compound	method	remark	unrelaxed W_sep [J/m²]
crystalline V on amorphous HfSiO4 with 7 O/nm² between them	ML-r2SCAN	a learned potential made the glass	1.4
crystalline Ti3BeN4 on amorphous HfO2	ML-r2SCAN	a learned potential made the glass	2.0